Surrogate-model predictions

{"compound": "Ta4N5(001) [I4/m]/Pd2Ge(10-10) [P-62m]", "method": "ML-estimated r²SCAN+rVV10", "work of separation [J/m²]": 2.32}
{"compound": "MgAu(111) [Pm-3m]/BaSiO3(001) [P2_12_12_1]", "method": "ML-estimated r²SCAN+rVV10", "remark": "this method failed a lab check: work of separation", "work of separation [J/m²]": 0.81}
{"compound": "Ru5Si3(010) [Pbam]/Au(110) [Fm-3m]", "method": "ML-estimated r²SCAN+rVV10", "work of separation [J/m²]": 3.1}
{"compound": "Ni(110) [Fm-3m]/Mg3BN3(10-12) [P6_3/mmc]", "method": "ML-estimated r²SCAN+rVV10", "remark": "this method failed a lab check: work of separation", "work of separation [J/m²]": 1.8}
{"compound": "LaTe(100) [Fm-3m]/Ta2Se3(10-1) [P2_1/m]", "method": "ML-estimated r²SCAN+rVV10", "work of separation [J/m²]": 1.01}
{"compound": "Nb3Pt(111) [Pm-3n]/Pm(0001) [P6_3/mmc]", "method": "ML-estimated r²SCAN+rVV10", "work of separation [J/m²]": 3.4}
{"compound": "Sc(0001) coating on Ta2O5(100)", "method": "ML-estimated r²SCAN+rVV10", "remark": "this method failed a lab check: a work of adhesion's change between two substrates", "work of separation [J/m²]": 3.16}
{"compound": "CaAgAs(0001) [P-62m]/RbLaS2(0001) [R-3m]", "method": "ML-estimated r²SCAN+rVV10", "work of separation [J/m²]": 0.82}
{"compound": "Fm-3m Au(111) on Pm-3m Ni3Si(111)", "method": "ML-estimated r²SCAN+rVV10", "work of separation [J/m²]": 2.77}
{"compound": "NdS(100) [Fm-3m]/Cr3C2(100) [Pnma]", "method": "ML-estimated r²SCAN+rVV10", "work of separation [J/m²]": 2.34}
{"compound": "Zr(0001) [P6_3/mmc]/Cs2Se3(010) [Cmc2_1]", "method": "ML-estimated r²SCAN+rVV10", "remark": "this method failed a lab check: work of separation", "work of separation [J/m²]": 1.99}
{"compound": "Fm-3m TaN(100) on Pm-3m MgAg(100)", "method": "ML-estimated r²SCAN+rVV10", "work of separation [J/m²]": 1.35}
{"compound": "MnIr(101) [P4/mmm]/SnO(001) [P4/nmm]", "method": "ML-estimated r²SCAN+rVV10", "remark": "this method failed a lab check: work of separation", "work of separation [J/m²]": 1.33}
{"compound": "YMg(100) [Pm-3m]/TaSi2(10-11) [P6_422]", "method": "ML-estimated r²SCAN+rVV10", "work of separation [J/m²]": 3.17}
{"compound": "P42/mnm MoO2(100) on P63/mmc BaAgSb(0001)", "method": "ML-estimated r²SCAN+rVV10", "remark": "this method failed a lab check: work of separation", "work of separation [J/m²]": 0.9}
{"compound": "TiSi(210) [Pnma]/Ca2ZnN2(001) [I4/mmm]", "method": "ML-estimated r²SCAN+rVV10", "remark": "this method failed a lab check: work of separation", "work of separation [J/m²]": 1.54}
{"compound": "Ti3SiC2(10-12) [P6_3/mmc]/HgIn(10-14) [R-3m]", "method": "ML-estimated r²SCAN+rVV10", "work of separation [J/m²]": 1.72}
{"compound": "BaCO3(001) [Pnma]/Si2N2O(100) [Cmc2_1]", "method": "ML-estimated r²SCAN+rVV10", "work of separation [J/m²]": 0.64}
{"compound": "Pnma SrNbO3(100) on P42/mnm IrO2(100)", "method": "ML-estimated r²SCAN+rVV10", "work of separation [J/m²]": 3.93}
{"compound": "FeCo(110) [Pm-3m]/Nb2Se(100) [C2/m]", "method": "ML-estimated r²SCAN+rVV10", "work of separation [J/m²]": 2.97}
{"compound": "ZrTe(10-10) [P-6m2]/YGe3(010) [Cmcm]", "method": "ML-estimated r²SCAN+rVV10", "work of separation [J/m²]": 1.93}
{"compound": "P-421c Pd4Se(001) on Pm-3m TlCl(100)", "method": "ML-estimated r²SCAN+rVV10", "remark": "this method failed a lab check: work of separation", "work of separation [J/m²]": 1.24}
{"compound": "Bi2OS2(001) [P4/nmm]/WS2(0001) [P6_3/mmc]", "method": "ML-estimated r²SCAN+rVV10", "work of separation [J/m²]": 0.36}
{"compound": "PtSn(10-10) [P6_3/mmc]/MoN(11-20) [P6_3mc]", "method": "ML-estimated r²SCAN+rVV10", "work of separation [J/m²]": 2.1}
{"compound": "TiAl(001) [P4/mmm]/ScGe2(010) [Cmcm]", "method": "ML-estimated r²SCAN+rVV10", "work of separation [J/m²]": 5.34}
{"compound": "Fm-3m Cu(110) on P-6m2 MoP(10-11)", "method": "ML-estimated r²SCAN+rVV10", "work of separation [J/m²]": 3.31}
{"compound": "Nb5Ge3(110) [I4/mcm]/HfGe2(010) [Cmcm]", "method": "ML-estimated r²SCAN+rVV10", "work of separation [J/m²]": 3.38}
{"compound": "W2C(010) [Pbcn]/WP2(010) [Cmc2_1]", "method": "ML-estimated r²SCAN+rVV10", "work of separation [J/m²]": 3.33}
{"compound": "ScRh3(111) [Pm-3m]/Ta(110) [Im-3m]", "method": "ML-estimated r²SCAN+rVV10", "work of separation [J/m²]": 5.13}
{"compound": "TiN(001) coating on corundum-type Ga2O3(11−20)", "method": "ML-estimated r²SCAN+rVV10", "remark": "this method failed a lab check: a work of adhesion's change between two substrates", "work of separation [J/m²]": 1.61}
{"compound": "Sr3GeO(100) [Pnma]/Ba3MgNb2O9(11-20) [P-3m1]", "method": "ML-estimated r²SCAN+rVV10", "work of separation [J/m²]": 0.96}
{"compound": "F-43m InP(111)B on R3m MoS2(0001)", "method": "ML-estimated r²SCAN+rVV10", "work of separation [J/m²]": 0.26}